Task: estimate the ML-r2SCAN+rVV10 result for triclinic SrMgMn4Se8 in P-1, no. 2.
Answer: reflectance at 633 nm 26 %

Task: estimate the ML-DFT (r2SCAN) result for monoclinic RuZn in C2/m, no. 12.
Answer: solar-weighted absorptance of an optically thick sample 39 %

Task: estimate the ML-r2SCAN+rVV10 result for rhombohedral CaGa2Sb2 in R-3m, no. 166.
Answer: universal elastic anisotropy index 0.7

Q: What does ML-r2SCAN and PBEsol+U give for Y4MnOS6 in P63mc?
A: The maximum IR mode intensity is 1790 km/mol.